## Cd2TeSe (space group Pna21, orthorhombic)
ML-DFT-HSE06 results
estimated band gap E_g: 1.54 eV